ML-r2SCAN with HSE06 band edges predicts that a V3Ge/6H-SiC(0001) Schottky junction (remark: this method failed a lab check) has an electron barrier of 0.68 eV. ML-r2SCAN with HSE06 band edges predicts that a niobium carbide/gallium nitride (000-1) Schottky junction (remark: this method failed a lab check) has an electron barrier of 0.95 eV. ML-r2SCAN with HSE06 band edges predicts that a LaRh3/gallium nitride (000-1) Schottky junction (remark: this method failed a lab check) has an electron barrier of 1.53 eV. ML-r2SCAN with HSE06 band edges predicts that a V3Pt/aluminum nitride (000-1) Schottky junction (remark: this method failed a lab check) has an electron barrier of 2.28 eV. ML-r2SCAN with HSE06 band edges predicts that a Nb3Pb/Ga2AsSb(110) Schottky junction (remark: this method failed a lab check) has an electron barrier of 0.13 eV. ML-r2SCAN with HSE06 band edges gives a Pt3Ga/cadmium sulfide (10-10) Schottky junction (remark: this method failed a lab check) an electron barrier of 0.43 eV. ML-r2SCAN with HSE06 band edges gives Zr5Ge3 on AlGaN2(0001) (remark: this method failed a lab check) an electron barrier of 0.90 eV. ML-r2SCAN with HSE06 band edges predicts that a CaPb3/c-BN(001) Schottky junction (remark: this method failed a lab check) has an electron barrier of 3.40 eV. ML-r2SCAN with HSE06 band edges gives a diyttrium carbide/zinc oxide (10-10) Schottky junction (remark: this method failed a lab check) an electron barrier of -0.15 eV. ML-r2SCAN with HSE06 band edges gives LaZn4 on Ge(111) (remark: this method failed a lab check) an electron barrier of 0.47 eV. ML-r2SCAN with HSE06 band edges predicts that a La2Ni3/zinc telluride (110) Schottky junction (remark: this method failed a lab check) has an electron barrier of 0.67 eV. ML-r2SCAN with HSE06 band edges gives PdSn3 on ZnO(10-10) (remark: this method failed a lab check) an electron barrier of -0.03 eV. ML-r2SCAN with HSE06 band edges predicts that an YIn/InGaAs2(110) Schottky junction (remark: this method failed a lab check) has an electron barrier of -0.23 eV. ML-r2SCAN with HSE06 band edges gives a ScGa2/gallium phosphide (110) Schottky junction (remark: this method failed a lab check) an electron barrier of 1.08 eV. ML-r2SCAN with HSE06 band edges predicts that a Pt3Si/zinc selenide (001) Schottky junction (remark: this method failed a lab check) has an electron barrier of 1.25 eV. ML-r2SCAN with HSE06 band edges gives a diyttrium carbide/silicon(110) Schottky junction, with segregated H (remark: this method failed a lab check) an electron barrier of 0.37 eV.